Estimates, from a fitted model

For each compound: ML-estimated forbidden gap [eV]; ML-estimated electronic permittivity; ML-estimated formation energy [eV/atom]; ML-estimated thermal conductivity λ [W/(m K)]; ML-estimated volume per atom [Å³]
K0.75Cs0.25LaGeS4 is 3.4, 4.8, -1.52, 1.03, 26.9
KNdGeS₄ is 3.2, 4.9, -1.48, 1.22, 25.9
Cd₄GeO₆ is 2.6, 4.2, -1.51, 3.82, 13.11
AgSe₂H₃O₆ is 4.0, 3.4, -0.81, 0.92, 12.12
Ag₂Li₀.₂Te₁.₈PdSe₆ is 1.0, 13, -0.16, 0.489, 24.8
Rb₂CsAsS₄ is 3.0, 3.5, -1.07, 0.73, 32.8
Sr₀.₉₉Ba₀.₀₁O is 5.7, 3.4, -3.06, 7.5, 17.12
Rb₂Se₀.₈₅S₀.₁₅O₄ is 5.2, 2.4, -1.70, 0.93, 18.88